Estimates, from a fitted model

For each compound: ML-estimated shear modulus [GPa]; ML-estimated formation enthalpy per atom [eV/atom]; ML-estimated atomic volume [Å³ per atom]
NiVCo 88, -0.15, 11.5
Sr2MgSb2 21.5, -1.03, 33
Ta2Cu 78, 0.02, 16.0
Y3Si5Ge2 48.8, -0.60, 19.1
CrFeRh 86, -0.11, 13.0
Zn1.8Cd0.2Ge0.79Sn0.2Sb0.01 31.9, -0.04, 18.8
SeFe2 29.2, -0.20, 14.7
Sr3Ca 6.0, -0.02, 52
AgYF4 29.2, -3.32, 13.9
Dy2TiCu2TeO6 48.8, -2.58, 13.8
Fe0.735Mn0.245Mg0.01Ca0.01CO3 41.3, -1.64, 10.3
Co3Ga2Si3O12 87, -2.38, 9.8
Mn0.04Mg1.96Si0.49Sn0.5Bi0.01 39.3, -0.24, 23
TaCr2SbO8 115, -2.36, 10.7
NbSi0.1C0.9 179, -0.70, 11.6
Ca4Dy2Zr3Al2O16 89, -3.68, 12.2
P2S5 8.5, -0.24, 25
HoV 27.3, 0.06, 22
Ce2AlGa9 43.2, -0.45, 20
Ti0.98Hf0.02C0.99 191, -0.97, 10.6
Ba4Al6O13 (#45) 39.7, -3.43, 15.5
B4Pd2W 116, -0.26, 9.9
CsDyF4 19.1, -3.95, 18.6
Ge0.9Ga0.1 40.4, 0.00, 22